Surrogate-model predictions

| Crystal | Theory | Remark | Ideal work of separation [J m-2] |
|---|---|---|---|
| cubic Ir(100) on orthorhombic Na₃AgO₂(110) | surrogate r2SCAN+rVV10 | this method failed a lab check: work of separation | 1.63 |
| cubic LaPb₃(100) on hexagonal Cr₂AlC(0001) | surrogate r2SCAN+rVV10 | - | 2.89 |
| cubic Ge(110) on tetragonal LaCuOS(102) | surrogate r2SCAN+rVV10 | - | 1.12 |
| I4/mmm Mn2Au(001) on I4/mcm Mo5Si3(100) | surrogate r2SCAN+rVV10 | - | 4.33 |